ML-DFT (r2SCAN) predicts that LaMn3FeCo3N8 in P-6m2 has a bulk elastic modulus of 182 GPa.
ML-r2SCAN+rVV10 predicts that La3YAs4 in P321 has a bulk elastic modulus of 72 GPa.
ML-RPBE predicts that the (021) surface of dicobalt nitride (Co2N) in Pnma has an energy of nitrogen adsorption with the revised Perdew–Burke–Ernzerhof (RPBE) functional of 0.2 eV.
ML-r2SCAN+rVV10 gives the (001) surface of Cu3ZnTe4 in I-42m a γ_surf of 0.5 J/m^2.
ML-DFT (r2SCAN) predicts that a Ni5Ga3/ZnTe (110) Schottky contact has an interface energy of 1.2 J/m^2.
ML-r2SCAN+rVV10 predicts that CdTe (110) (F-43m) on Ag2GeS3 (100) (Cmc2_1) (remark: this method failed a lab check) has a W_sep of 0.3 J/m^2.
ML-DFT (r2SCAN) gives the BaSrNpCdN3O3 (11-3) surface in P1 a γ_surf of 0.7 J/m^2.
ML-DFT (r2SCAN) predicts that NiAl3Ge3 in Cmcm has a bulk elastic modulus of 94 GPa.
ML-DFT (r2SCAN) gives Bi and Zr on each other's sites in Bi3Zr3O11 in Pn-3 (charge: 0) an antisite pair formation energy (nearby sites) of 1.2 eV.
ML-DFT (r2SCAN) predicts that Nb2Cu3Pt4Au3 in Pm-3m has an unscreened plasma frequency of 3.2 eV.
an ML model of a learned potential predicts that S-As-Mg glass (14 at.% As and 7 at.% Mg, balance S) has a volumetric mass density of 2.4 g/cm³.
ML-r2SCAN+rVV10 gives Nb3TeP3 in P21/m an enthalpy of formation of -0.8 eV atom⁻¹.
ML-DFT (r2SCAN) gives aluminum magnesium boron oxide glass (Mg/(Al+Mg+B) = 0.41, B/(Al+Mg+B) = 0.14) (remark: a learned potential made the glass) a zero-frequency dielectric constant of 8.
ML-r2SCAN with HSE06 band edges predicts that a Mg dopant on a Li site in LiBe2AlS4 in P2_1/c (in the growth that favours it most) (remark: further charges may be stable) has a defect formation energy at mid-gap of 0.1 eV.
ML-DFT (r2SCAN) predicts that the TaTi3Au8 (102) surface in Pnma has a WF of 4.5 eV.
ML-DFT (r2SCAN) predicts that BaBeI4 in P2_1/c has a modulus of rigidity of 7 GPa.
ML-DFT (r2SCAN) gives a-SiO2 with an OsIr metal gate (remark: a learned potential made the glass) an unrelaxed work of separation of 0.7 J/m^2.
ML-hybrid DFT (HSE06) predicts that an Al dopant on a Mg site in Mg2CdZnS4 in I-42m (remark: further charges may be stable) has a (+/0) charge transition level above the VBM of 3.5 eV.
an ML model of a dielectric-dependent hybrid + spin-orbit coupling predicts that the junction between β-AlGaO3 and β-Al0.5In0.25Ga1.25O3 on β-Al1.25Ga0.75O3(001) (remark: this method failed a lab check) has a conduction band lineup (β-Al0.5In0.25Ga1.25O3 measured from β-AlGaO3) of -0.9 eV.
ML-r2SCAN with HSE06 band edges gives a TiCr2/InAlAs2 (110) Schottky contact (remark: this method failed a lab check) an n-type SBH of 0.4 eV.
ML-r2SCAN with HSE06 band edges predicts that an ErPt2/BP (001) Schottky contact (remark: this method failed a lab check; 4f levels left out) has an n-type SBH of 1.1 eV.
ML-r2SCAN+U predicts that the (012) surface of Ca2MnTaO6 in P-1 has an ionization energy of 5.1 eV.
ML-DFT (r2SCAN) predicts that a-Al2O3 with an AuAg metal gate (remark: a learned potential made the glass) has an unrelaxed work of separation of 0.6 J/m^2.
ML-HSE06, on the structure from r2SCAN+U gives Ba5Y8Pt4O21 in I4/m an ion-clamped dielectric constant from the HSE06 hybrid functional of 4.7.